Properties predicted by machine learning for materials that may not exist (not simulated directly):

Q: What does ML-r2SCAN+rVV10 give for Pmn21 Cu2MgSiS4(010) on P63/mmc MoS2(0001) (remark: this method failed a lab check)?
A: The work of separation per unit area is 0.29 J/m2.

Task: estimate the ML-r2SCAN+rVV10 result for an AgI (110)/PdTe₂ (0001) junction (remark: this method failed a lab check).
Answer: work of separation per unit area 0.36 J/m2

Task: estimate the ML-r2SCAN+rVV10 result for a BiOI (001)/Mo₂GaC (0001) junction (remark: this method failed a lab check).
Answer: work of separation per unit area 1.24 J/m2

Q: What does ML-r2SCAN+rVV10 give for Pm-3m TmMg(110) on P-3m1 ZrSe2(0001) (remark: this method failed a lab check)?
A: The work of separation per unit area is 1.67 J/m2.

Task: estimate the ML-r2SCAN+rVV10 result for a NbRh₃ (100)/CdF₂ (110) junction, fit 2 (remark: this method failed a lab check).
Answer: work of separation per unit area 2.03 J/m2

Q: What does ML-r2SCAN+rVV10 give for a SrTiO₃ (100)/LaS (100) junction (remark: this method failed a lab check)?
A: The work of separation per unit area is 1.90 J/m2.

Task: estimate the ML-r2SCAN+rVV10 result for a ThNiSn (110)/Cu₂O (110) junction, fit 2 (remark: this method failed a lab check).
Answer: work of separation per unit area 2.86 J/m2

Task: estimate the ML-r2SCAN+rVV10 result for a NiS (02-21)/TlInS₂ (0001) junction (remark: this method failed a lab check).
Answer: work of separation per unit area 0.41 J/m2